Approximate values from a learned model for real and hypothetical materials (not first-principles results)

Ge2 Mg2 Rh3 in R3m by ML-r²SCAN → unscreened Drude plasma frequency ħω_p 4.78 eV
Ca1 Ga2 Pt3 in C2/m by ML-r²SCAN → unscreened Drude plasma frequency ħω_p 3.64 eV